Surrogate-model predictions

| Compound | Symmetry | System | Functional | Result |
|---|---|---|---|---|
| ZrO2 | - | -5 state of Zr-site Sc with an adjacent Zr vacancy, tetragonal | surrogate r2SCAN | migration barrier 2.93 eV |
| HfO2 | P21/c | interstitial N diffusion, monoclinic, charge -1 | ML-r2SCAN | migration barrier 1.97 eV |
| ZnSe | F-43m | Sc migration by the vacancy mechanism, zinc-blende, on Zn's site, paired with a vacancy of Zn, charge -1 | ML-r2SCAN | migration barrier 1.46 eV |
| rhombohedral LiTaO3 | - | Sn(i)(+2) | estimated HSE06 | hopping barrier for long-range diffusion 1.58 eV |
| AlN | P63mc | Ar migration by the interstitial mechanism, wurtzite, charge 0 | estimated r2SCAN | long-range migration barrier 0.82 eV |
| hexagonal La2O3 | - | diffusing Ta interstitials in charge state +2 | estimated HSE06 | migration energy 1.72 eV |
| SiC | P63mc | S migration by the vacancy mechanism, 4H, on Si's site, paired with a vacancy of Si, charge 0 | ML-predicted r2SCAN | energy barrier for diffusion (excluding formation) 5.18 eV |
| WC-type TaN | - | Au_N bound to a nearest-neighbour N vacancy | estimated r2SCAN | rate-limiting migration barrier 4.44 eV |
| zinc-blende GaAs | - | substitutional Re on the Ga sublattice diffusing with a Ga vacancy carrying total charge +1 | ML-estimated r2SCAN | migration barrier 2.37 eV |
| NiSi | - | W_Ni–V_Ni pair, orthorhombic | estimated r2SCAN | migration barrier 2.5 eV |
| wurtzite GaN | - | Ru interstitial [0] | ML-predicted r2SCAN | rate-limiting migration barrier 1.49 eV |
| CdTe | F-43m | S migration by the interstitial mechanism, zinc-blende, charge 0 | surrogate r2SCAN | hopping barrier for long-range diffusion 0.55 eV |
| GaP | F-43m | Li migration by the vacancy mechanism, zinc-blende, on Ga's site, paired with a vacancy of Ga, charge -5 | estimated r2SCAN | long-range migration barrier 1.76 eV |
| bcc Mo | - | I_Mo with a neighbouring V_Mo | ML-predicted r2SCAN | migration energy 1.7 eV |
| zinc-blende ZnS | - | Al_Zn bound to a nearest-neighbour Zn vacancy, q = -1 | ML-predicted r2SCAN | kinetic barrier to long-range diffusion 1.62 eV |
| Cu2O | Pn-3m | antimony migration by the interstitial mechanism, cuprite, charge -1 | ML-predicted HSE06 | long-range migration barrier 0.57 eV |
| GaSb | - | substitutional Sn on the Ga sublattice diffusing with a Ga vacancy carrying total charge 0, zinc-blende | ML-r2SCAN | energy barrier for diffusion (excluding formation) 1.75 eV |
| NiSi2 | Fm-3m | lanthanum hopping via vacancies, fluorite-type, on Ni's site, paired with a vacancy of Ni | estimated r2SCAN | migration barrier 3.58 eV |
| rhombohedral LaAlO3 | - | interstitial W atoms, q = 0 | ML-r2SCAN | hopping barrier for long-range diffusion 1.44 eV |
| ZnTe | F-43m | Fe_Zn–V_Zn pair [-1], zinc-blende | ML-r2SCAN | kinetic barrier to long-range diffusion 1.29 eV |
| WSe2 | - | Ca in interstitial configuration [+2], bulk 2H | ML-estimated r2SCAN | migration barrier 1.48 eV |
| InP | - | 0 state of the interstitial Ni atom, zinc-blende | estimated HSE06 | migration barrier 0.67 eV |
| Al2O3 | R-3c | interstitial phosphorus diffusion, corundum, charge +3 | ML-estimated r2SCAN | migration energy 2.78 eV |
| TiO2 | P42/mnm | bismuth migration by the interstitial mechanism, rutile, charge +3 | estimated r2SCAN | activation energy for migration 1.64 eV |